{"formula": "BeB₄SeO₉", "sg": "Cm", "case": "at 300 K", "xc": "ML-r2SCAN+rVV10", "frequency below which heat is carried (90%) [cm-1]": 325}
{"formula": "Y₂HfTiN₄", "sg": "P2/m", "xc": "ML-r2SCAN", "interband ε2 (1.5 eV)": 3.33}
{"formula": "Na₅Sr₆", "sg": "Immm", "xc": "ML-r2SCAN", "volume [Å³ per atom]": 48.0}
{"formula": "Cu₁₆MnB₁₅S₃₂", "sg": "P4̄", "xc": "ML-r2SCAN", "states at the Fermi level [per eV per atom]": 0.255}
{"formula": "Sr₂Ag₆Sn", "sg": "P3̄m1", "xc": "ML-r2SCAN", "density [g/cm³]": 7.57}
{"formula": "KLiMnI₄", "sg": "I4̄", "xc": "ML-r2SCAN+U+rVV10", "electron mass (in the ab plane) [m_e]": 3.5}
{"formula": "C₃H₅KN₄O₃S", "sg": "P2₁/c", "xc": "ML-r2SCAN+rVV10 shifted to the HSE06 gap", "efficiency of an ideal solar cell 0.5 μm thick by direct absorption [%]": 0.0}
{"formula": "MgCo₂B₆", "sg": "Immm", "xc": "ML-r2SCAN", "hydrostatic bulk modulus [GPa]": 224}